Estimates for ideal, clean interfaces

| compound | method | remark | work of separation [J/m²] |
|---|---|---|---|
| film of hexagonal Hf5Ge3(10-10) on cubic NdHg(110) | ML-estimated r²SCAN+rVV10 | - | 2.8 |
| film of tetragonal SrMoO4(001) on cubic HoN(100) | ML-estimated r²SCAN+rVV10 | - | 0.8 |
| film of tetragonal Ta5Ge3(110) on tetragonal MoSi2(101) | ML-estimated r²SCAN+rVV10 | - | 4 |
| film of hexagonal LaGa2(10-12) on cubic Ir3Ge7(100) | ML-estimated r²SCAN+rVV10 | - | 2.5 |
| film of cubic RhSi(111) on orthorhombic HfSi(001) | ML-estimated r²SCAN+rVV10 | - | 4.1 |
| film of tetragonal ZrO2(001) on SiO2(001) (I-42d) | ML-estimated r²SCAN+rVV10 | - | 2.9 |
| film of cubic DyH2(111) on tetragonal MnPt(101) | ML-estimated r²SCAN+rVV10 | - | 2.4 |
| film of W(111) (Pm-3n) on cubic PdGa(111) | ML-estimated r²SCAN+rVV10 | - | 5 |
| film of tetragonal Hf3Ge2(110) on cubic Rb2TeCl6(110) | ML-estimated r²SCAN+rVV10 | this method failed a lab check: work of separation | 1.8 |
| film of tetragonal NbAs(001) on tetragonal CuAu(101) | ML-estimated r²SCAN+rVV10 | - | 3.7 |
| film of orthorhombic Ta3N5(001) on orthorhombic GeF2(100) | ML-estimated r²SCAN+rVV10 | - | 1.4 |
| R-3m As(0001) on I4/mmm HfH2(101) | ML-estimated r²SCAN+rVV10 | - | 1.1 |
| film of cubic TbAs(100) on tetragonal BaTiO3(100) | ML-estimated r²SCAN+rVV10 | this method failed a lab check: work of separation | 2.1 |
| film of trigonal GaPO4(10-10) on rhombohedral Fe2O3(01-12) | ML-estimated r²SCAN+rVV10 | - | 0.8 |
| film of tetragonal CuAl2(110) on cubic VIr3(111) | ML-estimated r²SCAN+rVV10 | - | 4.7 |
| film of hexagonal MnAs(10-10) on cubic YNi2(100) | ML-estimated r²SCAN+rVV10 | - | 2.6 |
| film of cubic ZnS(110) on rhombohedral LiCoO2(10-14) | ML-estimated r²SCAN+rVV10 | - | 0.6 |
| film of orthorhombic Pt2Ge3(100) on tetragonal PtS(100) | ML-estimated r²SCAN+rVV10 | this method failed a lab check: work of separation | 2.7 |
| film of hexagonal Nb5N6(10-12) on orthorhombic FeAs2(010) | ML-estimated r²SCAN+rVV10 | this method failed a lab check: work of separation | 1.9 |
| film of hexagonal NbN(10-10) on cubic Fe3O4(100) | ML-estimated r²SCAN+rVV10 | - | 2.7 |
| film of cubic PdAs2(111) on hexagonal Cr2AlC(0001) | ML-estimated r²SCAN+rVV10 | - | 3.6 |
| Fm-3m CaTe(100) on F-43m BAs(100) | ML-estimated r²SCAN+rVV10 | - | 0.5 |
| film of cubic TiRu(100) on cubic Ta(111) | ML-estimated r²SCAN+rVV10 | - | 5.1 |
| film of hexagonal AuSn(10-11) on tetragonal NbRu(111) | ML-estimated r²SCAN+rVV10 | - | 3.3 |